Properties predicted by machine learning for materials that may not exist (not calculations).

| Compound | Symmetry | Method | Estimated absorption threshold measured from the band-gap energy [eV] |
|---|---|---|---|
| N14H19BF2O3 | No. 2 | ML-r²SCAN+rVV10 shifted to the HSE06 gap | 0.080 |
| CrSb3C8N8H20F24 | No. 1 | ML-r²SCAN+rVV10 shifted to the HSE06 gap | 0.789 |